Estimates from a network trained on simulations for materials that may not exist (not simulated directly):

ML-DFT (r2SCAN) run on crystalline CuTc electrode on a-Al2O3, interfacial oxygen 2 nm⁻² (remark: a learned potential made the glass) finished: unrelaxed Wad = 1.82 J/m²
ML-DFT (r2SCAN) run on LaLu electrode on a-Al2O3 (remark: a learned potential made the glass) finished: unrelaxed Wad = 3.66 J/m²
ML-DFT (r2SCAN) run on largely disordered LuW on amorphous Al2O3 (remark: a learned potential made the glass) finished: unrelaxed Wad = 4.36 J/m²
ML-DFT (r2SCAN) run on Ti3Y electrode on a-HfO2 (remark: a learned potential made the glass) finished: unrelaxed Wad = 3.95 J/m²
ML-DFT (r2SCAN) run on crystalline Nb3ZrN4 electrode on a-ZrO2 (remark: a learned potential made the glass) finished: unrelaxed Wad = 2.32 J/m²
ML-DFT (r2SCAN) run on crystalline Lu3Mg electrode on a-HfO2, interfacial oxygen 2 nm⁻² (remark: a learned potential made the glass) finished: unrelaxed Wad = 4.27 J/m²
ML-DFT (r2SCAN) run on NiHf electrode on a-ZrO2 (remark: a learned potential made the glass) finished: unrelaxed Wad = 3.78 J/m²
ML-DFT (r2SCAN) run on Mo3Cu electrode on a-Al2O3 (remark: a learned potential made the glass) finished: unrelaxed Wad = 1.78 J/m²
ML-DFT (r2SCAN) run on Ca3Ir electrode on a-ZrO2 (remark: a learned potential made the glass) finished: unrelaxed Wad = 3.03 J/m²
ML-DFT (r2SCAN) run on crystalline IrW on amorphous HfO2 (remark: a learned potential made the glass) finished: unrelaxed Wad = 2.91 J/m²
ML-DFT (r2SCAN) run on largely disordered RhY on amorphous ZrO2 (remark: a learned potential made the glass) finished: unrelaxed Wad = 4.40 J/m²
ML-DFT (r2SCAN) run on Ni3Ga electrode on a-Al2O3 (remark: a learned potential made the glass) finished: unrelaxed Wad = 1.14 J/m²
ML-DFT (r2SCAN) run on Ti3Al electrode on a-Al2O3 (remark: a learned potential made the glass) finished: unrelaxed Wad = 2.94 J/m²
ML-DFT (r2SCAN) run on Bi3Zr on amorphous HfSiO4 (remark: a learned potential made the glass) finished: unrelaxed Wad = 0.31 J/m²
ML-DFT (r2SCAN) run on crystalline Zr3NbC4 electrode on a-HfO2, interfacial oxygen 2 nm⁻² (remark: a learned potential made the glass) finished: unrelaxed Wad = 3.39 J/m²
ML-DFT (r2SCAN) run on W3Ga electrode on a-HfO2, interfacial oxygen 4.5 nm⁻² (remark: a learned potential made the glass) finished: unrelaxed Wad = 2.85 J/m²
ML-DFT (r2SCAN) run on crystalline Tc3Pt electrode on a-ZrO2, interfacial oxygen 2 nm⁻² (remark: a learned potential made the glass) finished: unrelaxed Wad = 2.42 J/m²
ML-DFT (r2SCAN) run on Sr3Ir on amorphous HfO2 with 7 O/nm² between them (remark: a learned potential made the glass) finished: unrelaxed Wad = 2.80 J/m²
ML-DFT (r2SCAN) run on Cu3W electrode on a-SiO2 (remark: a learned potential made the glass) finished: unrelaxed Wad = 0.52 J/m²
ML-DFT (r2SCAN) run on Nb3Be electrode on a-HfO2 (remark: a learned potential made the glass) finished: unrelaxed Wad = 3.10 J/m²
ML-DFT (r2SCAN) run on Pt3V electrode on a-HfSiO4 (remark: a learned potential made the glass) finished: unrelaxed Wad = 1.07 J/m²
ML-DFT (r2SCAN) run on CaMn electrode on a-HfO2 (remark: a learned potential made the glass) finished: unrelaxed Wad = 2.76 J/m²
ML-DFT (r2SCAN) run on crystalline W3TaN4 electrode on a-Al2O3, interfacial oxygen 4.5 nm⁻² (remark: a learned potential made the glass) finished: unrelaxed Wad = 3.49 J/m²
ML-DFT (r2SCAN) run on Ti3Mg electrode on a-HfO2 (remark: a learned potential made the glass) finished: unrelaxed Wad = 3.10 J/m²